These calculated values have been blurred a little, so none is exact

HfO2 (space group Pca21), Si on Hf's site next to a vacancy of Hf | approximate HSE06 (remark: the host may rearrange around Si_Hf–v_Hf(0); v_Hf(0) can rearrange into a lower defect; the host may rearrange around v_Hf(0); v_Hf can rearrange into a lower defect) | binding energy (positive if they attract) (between neutral defects) 0.82 eV
4H-SiC, P-Cl pair (PC–ClC) | approximate HSE06 | transition level above valence band (+2/+1) 2.39 eV
α-Al2O3 (space group R-3c, no. 167), N-F pair (NO–FO) | approximate HSE06 | binding energy (positive if they attract) (F_O(+1) + N_O(+2) → F_O–N_O(+3)) -0.67 eV
monoclinic ZrO2 (space group P2_1/c, no. 14), Nb-Ge pair (NbZr–GeZr) | approximate HSE06 | transition level above valence band (-1/-2) 4.35 eV
HfZrO4 (space group Pc, no. 7), Y-Sc pair (YHf–ScHf), ordered alloy | approximate HSE06 | binding energy (positive if they attract) (between neutral defects) 0.58 eV
wurtzite GaN (space group P6_3mc, no. 186), P-Mn pair (PN–MnGa) | approximate HSE06 | binding energy (positive if they attract) (Fermi level at the valence band's top) 0.74 eV
C (space group Fd-3m), B migration by the vacancy mechanism, diamond-cubic, on C's site, paired with a vacancy of C, charge -2, unpaired electrons: 1 | approximate HSE06 | migration barrier (in all three dimensions) 3.71 eV